According to ML-r2SCAN meta-GGA, Ge₂IrRh₂ZnZr₄ (P3m1) has a predicted bandgap energy of 0.0 eV.